ML-r2SCAN gives the amorphous SiO2/HfO2 interface modified by an oxide layer of 75 at.% Sm and 25 at.% B on a cation basis (remark: a learned potential made the glass; this method failed a lab check; the HfO2 is largely crystalline) a gate threshold voltage shift of -0.404 V.
ML-r2SCAN predicts that the a-SiO2/terbium oxide/a-HfO2 heterostructure (remark: a learned potential made the glass; this method failed a lab check; the HfO2 is largely crystalline) has a gate threshold voltage shift of -0.410 V.
ML-r2SCAN gives the amorphous SiO2/HfO2 interface modified by an oxide layer of 50 at.% Tb and 50 at.% W on a cation basis (remark: a learned potential made the glass; this method failed a lab check; the HfO2 is largely crystalline) a gate threshold voltage shift of -0.229 V.
ML-r2SCAN gives amorphous SiO2/HfO2 with an oxide layer of 75% Sc and 25% Lu (remark: a learned potential made the glass; this method failed a lab check; the HfO2 is largely crystalline) a gate threshold voltage shift of -0.145 V.
ML-r2SCAN gives the amorphous SiO2/HfO2 interface modified by an oxide layer of 75 at.% Ga and 25 at.% Ce on a cation basis (remark: a learned potential made the glass; this method failed a lab check; the HfO2 is largely crystalline) a gate threshold voltage shift of -0.109 V.
ML-r2SCAN predicts that the amorphous SiO2/HfO2 interface modified by an oxide layer of 75 at.% Ti and 25 at.% Ra on a cation basis (remark: a learned potential made the glass; this method failed a lab check; the HfO2 is largely crystalline) has a gate threshold voltage shift of -0.479 V.
ML-r2SCAN gives amorphous SiO2/HfO2 with an oxide layer of 50% V and 50% Tc (remark: a learned potential made the glass; this method failed a lab check; the HfO2 is largely crystalline) a gate threshold voltage shift of -0.218 V.
ML-r2SCAN predicts that the amorphous SiO2/HfO2 interface modified by an oxide layer of 75 at.% Po and 25 at.% Dy on a cation basis (remark: a learned potential made the glass; this method failed a lab check; the HfO2 is largely crystalline) has a gate threshold voltage shift of -0.785 V.